| Formula | Method | Remark | E [GPa] |
|---|---|---|---|
| Hf0.45Ti0.29Si0.26O2 glass | ML-r2SCAN+rVV10 | a learned potential made the glass | 112 |